Surrogate-model predictions

Q: What does ML-estimated r2SCAN+rVV10 give for Os(0001) on NbO(110) (niobium monoxide structure) (remark: this method has passed no lab check, and failed one on pairs that react)?
A: The work of interfacial separation per unit area is 4.03 J m-2.

Task: estimate the ML-estimated r2SCAN+rVV10 result for tetragonal K2PtCl4(201) on top of orthorhombic BaPdS2(010).
Answer: interface separation energy 0.45 J m-2